Estimates, from a fitted model

Columns: ML-estimated Debye temperature [K]; ML-estimated thermal conductivity [W/(m K)]
La0.05Pr4.95Ga5Sn intermetallic: 261 3.9
SGeRu2: 334 5.5
LuAgCa4 intermetallic: 193 22
ClIn2: 152 5.5
rubidium potassium telluride (Rb0.9K0.1Te1.95): 129 0.53
CuF5C6O: 240 1.7
NbFeNi2: 399 26
neodymium copper silver sulfide (NdCu0.392Ag0.008S2): 300 1.2
barium indium phosphide (Ba3In2P4): 238 1.5
titanium zirconium nickel carbide (Ti0.9Zr0.1Ni1.52C5): 620 21
DyMg2Ir9 intermetallic: 258 14
ytterbium cadmium antimonide (YbCdSb) (No. 216): 183 1.7
NdB2SbPt2: 288 10
sodium molybdenum sulfide (NaMo2S4): 292 4.0
Ca0.75Eu0.25In4Pd intermetallic: 206 28
SrAg2GeS2Se2: 193 0.50
Al2Ho2.2Sm0.8 intermetallic: 241 5.6
Pd2OIn: 213 19
rhodium platinum nickel silicide (RhPt0.034Ni0.646Si3.13) (No. 65): 458 33
YRhPb intermetallic: 226 9
TiDy2Pt3Ru4 intermetallic: 256 13
Tb2GeSe5: 236 1.0
CaSb12Os4: 268 2.2
MgNiAu intermetallic: 264 48